## amorphous Si11Ge13Se76
ML-r2SCAN+D3 results
remark: a learned potential made the glass
formation energy per atom: -0.2 eV/atom

## LaRh2Si4 (Immm)
ML-r2SCAN results
plasma frequency ωp: 4.0 eV

## C10H22N4O10 (C2)
ML-r2SCAN+U results
bulk modulus: 24 GPa

## erbium monosulfide in contact with AlGaSb2(001)
ML-r2SCAN results
specific interface energy γi: 0.3 J/m2

## amorphous C94B6 (2.369 g/cc)
ML-r2SCAN+rVV10 results
remark: a learned potential made the glass
elastic modulus: 317 GPa

## BaCaSi (Pnma), neutral Ba vacancy defect, Ba-rich chemical potentials
ML-r2SCAN results
defect formation energy: 2.5 eV

## neptunium monocarbide (NpC) (Fm-3m)
ML-r2SCAN results
electron-phonon resistivity at 300 K: 39 μΩ-cm

## Ca3Mn2P4 (C2/m)
ML-r2SCAN results
estimated energy gap: 0.0 eV

## IrLaS3 (Pnma)
ML-r2SCAN results
low-frequency dielectric constant: 20

## ML lead iodide in contact with palladium ditelluride
ML-r2SCAN+rVV10 with HSE06 band edges results
remark: this method failed a lab check
n-type Schottky barrier: 0.5 eV

## YPt2(110) on rubidium antimonide (110) (Fm-3m), lattice match 2
ML-r2SCAN+rVV10 with HSE06 band edges results
remark: this method failed a lab check
n-type Schottky barrier: 0.3 eV

## indium oxide (In2O3) (R-3), (0001)-oriented surface, from the bulk band edges
ML-r2SCAN+rVV10 results
IP: 6.7 eV